Q: What does ML-r2SCAN give for Rh2CuZn3Zr3Hf3 (P4mm)?
A: The ħω_p is 3.0 eV.